crystal, space group, functional, magnetic moment per atom [μB per atom]
CaZn3O4, R3m, ML-HSE06, 0.00